Estimates for ideal, clean interfaces

Crystal  Method  Remark  Work of separation [J/m2]
tetragonal V3S(110)/tetragonal NbRu(101) junction  surrogate r2SCAN+rVV10  -  3.88
tetragonal TaAs(001)/cubic Cu15Si4(100) junction  surrogate r2SCAN+rVV10  -  4.15
hexagonal Zr5Al3C(0001)/rhombohedral MoS2(0001) junction  surrogate r2SCAN+rVV10  this method failed a lab check: work of separation  1.37
Pm-3m NiAl(110) on Pn-3m SiC2N4(110)  surrogate r2SCAN+rVV10  this method failed a lab check: work of separation  0.53
hexagonal MoP(0001)/orthorhombic RuB2(110) junction  surrogate r2SCAN+rVV10  -  5.29
cubic Pb(110)/orthorhombic MoO3(100) junction  surrogate r2SCAN+rVV10  this method failed a lab check: work of separation  0.58
Fm-3m PtSn2(110) on R32 Ni3S2(01-12)  surrogate r2SCAN+rVV10  -  1.86
cubic PaN(100)/tetragonal ZnGa2Se4(100) junction  surrogate r2SCAN+rVV10  this method failed a lab check: work of separation  1.13
hexagonal Hf5Al3N(10-11)/cubic Mo(111) junction  surrogate r2SCAN+rVV10  -  4.06
hexagonal Be(0001)/tetragonal CdSiAs2(101) junction  surrogate r2SCAN+rVV10  this method failed a lab check: work of separation  0.73
cubic PtAl(100)/hexagonal VP(10-10) junction  surrogate r2SCAN+rVV10  -  2.2
RuAl(110) on Sr2TiO4(001) (K2NiF4 structure)  surrogate r2SCAN+rVV10  this method failed a lab check: a work of adhesion's change between two substrates  0.98